Neither calculated nor measured, every value below is a machine-learned model's estimate of what the named method would find. Some random noise has been added.

Note on a single C interstitial paired with C at a site normally held by Si at nearest-neighbour distance in SiO2: neutral complex binding energy with estimated HSE06 is 1.92 eV.
Estimated r2SCAN | an interface between Er and SiGe(001) containing substitutional N (remark: an idealized interface) | segregation energy (negative when the best interface site is more stable than a site inside the semiconductor) | -4.6 eV
System: a single Se atom replacing O and an empty Sr lattice site on neighbouring sites in SrTiO3; functional: estimated HSE06; neutral binding energy (referenced to the two isolated neutral defects, positive if pairing is favoured): 1.6 eV.
Based on estimated HSE06, the complex binding energy (sum of the two neutral formation energies minus that of the neutral pair) for a complex of the Ti vacancy and one Sn atom in place of a host Ti atom at nearest-neighbour separation in SrTiO3 (I4/mcm) is estimated at about -0.2 eV.
For the pair binding energy (neutral charge states, negative if unbound) of a single O vacancy and substitutional Ru on the Si site in adjacent positions in the ZrSiO4 lattice, estimated HSE06 yields 4.3 eV.
Estimated HSE06 predicts the incremental binding energy (separate cluster and interstitial minus the combined complex, all neutral) for a single Nb interstitial added to the vacancy-centred SbV cluster in silicon to be 2.9 eV.
If estimated HSE06 is used for rock-salt MgO containing B occupying one Mg site and one Zn atom in place of a host Mg atom as nearest neighbours, the resulting binding energy (drop in energy from two distant neutral defects to one neutral pair) is 1.1 eV.
If estimated r2SCAN is used for Be substituting for Ge at the junction of Er3Si5 (AlB2 type with ordered vacancies) and Ge(110) (remark: an idealized interface), the resulting segregation energy (dopant energy at the best interface site minus that inside the semiconductor) is -0.3 eV.
For the binding energy (separated minus paired, all defects neutral) for a defect pair in SiGe (F-43m) with the Se-on-Si substitution next to one Nb atom in an interstitial position, the estimated HSE06 value is about 0.8 eV.
The binding energy (cost of moving the two defects far apart, all species neutral) obtained with estimated HSE06 for substitutional La on the Sr site paired with Si occupying one Ti site at nearest-neighbour distance in SrTiO3 (I4/mcm) is about 0.53 eV.
Question: For Ni on the Si sublattice and the Mg_Si substitutional defect in adjacent positions in the SiGe, ordered as zinc blende (the real alloy is random) lattice, what is the binding energy (neutral pair relative to its separate neutral parts, positive if bound) in estimated HSE06? Answer: about 0.5 eV.
